# ML estimates for known or invented materials (not simulated directly)

Cu(111) on Zr-ended SrZrO3(010) (orthorhombic perovskite structure) was studied in ML-r2SCAN+rVV10, where its spacing equals 2.1 Å. Within ML-r2SCAN+rVV10, an Au(001)/Si-terminated Ti₃SiC₂(0001) stack is found to have a spacing of 1.9 Å. Within ML-r2SCAN+rVV10, Ru(0001) on LaGaO3(100) (orthorhombic perovskite structure) is found to have a spacing of 1.6 Å. a CoAl(110)/Ti₂N(111) stack was studied in ML-r2SCAN+rVV10, where its spacing equals 2.1 Å. Within ML-r2SCAN+rVV10, a Fe(110)/InTaO₄(010) stack is found to have a spacing of 1.7 Å. Within ML-r2SCAN+rVV10, an Au(001)/SrO(110) stack is found to have a spacing of 2.5 Å. an Al(111)/Nb-terminated NbB₂(0001) stack was studied in ML-r2SCAN+rVV10, where its spacing equals 2.2 Å. Within ML-r2SCAN+rVV10, a Ca(111)/Mo₂C(101) stack is found to have a spacing of 2.0 Å. Al(111) on Pd2Si(10−11) (Fe2P structure) was studied in ML-r2SCAN+rVV10, where its spacing equals 1.7 Å. Within ML-r2SCAN+rVV10, a Tl(0001)/YTaO₄(010) stack is found to have a spacing of 2.8 Å. Within ML-r2SCAN+rVV10, a Cu(111)/Ca-terminated CaZrO₃(010) stack is found to have a spacing of 2.3 Å. Within ML-r2SCAN+rVV10, a Tl(0001)/Ta-terminated Ta₂B(001) stack is found to have a spacing of 2.6 Å.